Estimated by a model fitted to DFT

[estimated r2SCAN] ZrSiO4 [I41/amd], palladium migration by the interstitial mechanism, zircon-type, charge 0: long-range migration barrier = 0.3 eV